Calculated results with some random noise added

[approximate HSE06] CuAu-I ordered InGaAs2 in P-4m2, Te on As's site next to Zn on Ga's site, an ordered alloy: binding energy (Fermi level at the conduction band's bottom) = 0.31 eV
[approximate HSE06] zinc-blende GaAs in F-43m, nearest-neighbour configuration of a vacancy on the As sublattice and Se at a site normally held by As (remark: Se_As–v_As(-2) can rearrange into a lower defect; Se_As–v_As can rearrange into a lower defect; v_As can rearrange into a lower defect): fixed-charge binding energy (q = -2) = 0.64 eV
[approximate HSE06] orthorhombic Si2N2O, O_N substitution next to a vacant nitrogen site (remark: v_N can rearrange into a lower defect): energy gain upon O_N(0) + v_N(-1) → O_N–v_N(-1) = 1.43 eV
[approximate HSE06] 4H-SiC in P63mc, As_Si-Mg_Si complex: binding energy (positive if they attract) (Fermi level at the valence band's top) = -0.35 eV
[approximate r2SCAN] Al in Fm-3m, Nb hopping via vacancies, fcc, on Al's site, paired with a vacancy of Al: hopping barrier for long-range diffusion (in all three dimensions) = 2.39 eV
[approximate r2SCAN] ZrO2 in P42/nmc, interstitial H atoms in charge state +1, tetragonal: activation energy for migration (in all three dimensions) = 0.54 eV
[approximate HSE06] w-AlN, Hf occupying one Al site and the Hf-on-Al substitution on neighbouring sites: neutral complex dissociation energy = 0.59 eV
[approximate HSE06] θ-Al2O3, substitutional Hf on the Al sublattice paired with substitutional Hf on the Al sublattice: binding energy with pair and constituents neutral = 1.2 eV
[approximate HSE06] rutile GeO2, nearest-neighbor pair of F at an O site and an As atom occupying a Ge site: binding energy associated with As_Ge(-1) + F_O(+1) → As_Ge–F_O(0) = 1.19 eV
[approximate HSE06] Hf0.5Zr0.5O2 in hafnia's polar orthorhombic form, with Hf and Zr in alternate (001) planes, nearest-neighbor pair of titanium substituting for hafnium and a nitrogen atom occupying an oxygen site: +1/-1 charge-state transition energy above the VBM = 1.49 eV
[approximate HSE06] ZnO in P63mc, interstitial S atom carrying total charge +2, wurtzite: long-range migration barrier (within the (0 0 1) plane) = 1.06 eV
[approximate HSE06] BN, interstitial Br atom in the -1 charge state, zinc-blende: migration barrier (in all three dimensions) = 4.31 eV
[approximate HSE06] monoclinic HfO2, extra F atom between lattice sites and Sc at a site normally held by Hf on neighbouring sites (remark: the host may rearrange around Sc_Hf–F_i(-1); Sc_Hf–F_i can rearrange into a lower defect): -1/-2 charge-state transition energy above the VBM = 1.93 eV
[approximate HSE06] diamond cubic Si, S at a Si site next to a N_i interstitial: E_C − ε(+1/0) = -0.09 eV
[approximate r2SCAN] ZnS in F-43m, As_int, q = +1, zinc-blende: migration energy (in all three dimensions) = 0.64 eV
[approximate HSE06] wurtzite GaN, one C atom in place of a host N atom in the first coordination shell of the P_N substitutional defect (remark: the host may rearrange around C_N(+3)): energy gain upon C_N(+3) + P_N(0) → C_N–P_N(+3) = 1.44 eV
[approximate HSE06] MgO in Fm-3m, one Al atom in place of a host Mg atom immediately neighbouring a vacancy left by a missing O atom: binding energy (positive if they attract) (Al_Mg(+1) + v_O(+1) → Al_Mg–v_O(+2)) = -0.44 eV
[approximate HSE06] alpha-quartz SiO2 in P3221, gallium atom occupying a silicon site beside carbon replacing a silicon atom: charge-conserving binding energy for C_Si(0) + Ga_Si(0) → C_Si–Ga_Si(0) = 1.27 eV
[approximate HSE06] zinc-blende BAs, Be on B's site next to Si on As's site: binding energy (positive if they attract) (Be_B(-1) + Si_As(-1) → Be_B–Si_As(-2)) = -1.46 eV
[approximate HSE06] β-Ga2O3, nearest-neighbour configuration of the O monovacancy and Hf at a site normally held by Ga: neutral binding energy = -0.7 eV
[approximate HSE06] diamond-cubic Ge in Fd-3m, Al substituting for Ge as a nearest neighbour of a single Ga atom replacing Ge (remark: Al_Ge–Ga_Ge(0) may not be converged): binding energy (positive if they attract) (Al_Ge(-1) + Ga_Ge(-1) + 2 h⁺ → Al_Ge–Ga_Ge(0)) = 0.14 eV
[approximate r2SCAN] SnO2, Ni atom at an interstitial site in charge state +2, rutile, unpaired electrons: 2 (remark: By the program's test, r2SCAN's top is a crossing of two electronic states, and not a smooth saddle): migration enthalpy (along [0 0 1]) = 1.28 eV
[approximate HSE06] C in Fd-3m, Si_C-Sn_C complex: distance of the +2/+1 level below the conduction band = 3.71 eV
[approximate HSE06] beta-Si3N4 in P63/m, C-on-Si substitution adjacent to the C-on-N substitution: binding energy of the 0 complex = 1.19 eV
[approximate r2SCAN] BeO in P63mc, diffusing Ru interstitials with charge +1, wurtzite, unpaired electrons: 1: migration barrier (within the (0 0 1) plane) = 1.24 eV
[approximate HSE06] crystalline InGaZnO4, with Ga and Zn ordered in rows, Si substituting for Ga next to a vacant O site: binding energy (positive if they attract) (Si_Ga(+1) + v_O(0) → Si_Ga–v_O(+1)) = -0.07 eV
[approximate HSE06] HfSiO4 in I41/amd, O vacancy beside Al in place of one Si atom: binding energy (positive if they attract) (Al_Si(0) + v_O(+2) → Al_Si–v_O(+2)) = 0.36 eV
[approximate HSE06] SiGe, ordered as zinc blende (the real alloy is random), B on the Ge sublattice immediately neighbouring F at an interstitial site (remark: B_Ge–F_i can rearrange into a lower defect; F_i can rearrange into a lower defect): defect-pair binding energy for B_Ge(-1) + F_i(-1) → B_Ge–F_i(-2) = -0.44 eV
[approximate HSE06] cubic Y2O3 in Ia-3, 1NN complex of Si substituting for Y with Al at a site normally held by Y: +2/+1 level, VBM-referenced = 1.03 eV
[approximate HSE06] zinc-blende InP in F-43m, complex of a missing In atom and a vacant P site (remark: v_In(0) can rearrange into a lower defect; the host may rearrange around v_In(0); v_In can rearrange into a lower defect): binding energy (positive if they attract) (Fermi level at the valence band's top) = 1.58 eV
[approximate r2SCAN] hexagonal La2O3, mobile interstitial Br [+1]: kinetic barrier to long-range diffusion (within the (0 0 1) plane) = 1.98 eV